Machine-learning estimates, not calculations

ML-predicted HSE06 predicts that the Mg_In–P_O center in GaInO4Zn (P2/m) (ordered alloy phase) has a binding energy (positive if they attract) (between neutral defects) of 1.98 eV.

ML-predicted HSE06 predicts that the P_Si–Pd_Si center in Si (remark: shallow levels aren't counted) has a transition level above valence band (0/-1) of 1.01 eV.

ML-predicted HSE06 gives the La_Ga–Cu_i center in AsGa a binding energy (positive if they attract) (La_Ga(0) + Cu_i(-1) → La_Ga–Cu_i(-1)) of 0.24 eV.

ML-estimated r2SCAN gives vacancy-assisted diffusion of substitutional W on Zn sites in SeZn (-2 charge state) a migration barrier of 1.84 eV.